According to ML-r2SCAN meta-GGA, Ga4Rh5La2 in Fmmm, #69 has a λ × ρ_0 of 22.8 ×10⁻¹⁶ Ω m².
According to ML-r2SCAN meta-GGA, Ag2IrBa8 in Cm, #8 has a λ × ρ_0 of 69 ×10⁻¹⁶ Ω m².